Approximate values from a learned model for known or invented materials (not calculations).

| compound | space group | case | functional | remark | transition level below conduction band (0/-1) [eV] |
|---|---|---|---|---|---|
| BaAg2GeSe4 | I222 | P-on-Se substitution | ML-DFT-HSE06 | further charges may be stable | 0.79 |
| MgTa2O6 | P42/mnm | W on Ta's site | ML-r2SCAN with HSE06 band edges | further charges may be stable | 0.62 |
| Ca2Ta2O7 | C2/m | Fe-on-Ca substitution | ML-DFT-HSE06 | further charges may be stable | 1.04 |
| RbAgTe | Pnma | vacant Ag site | ML-DFT-HSE06 | further charges may be stable | 1.60 |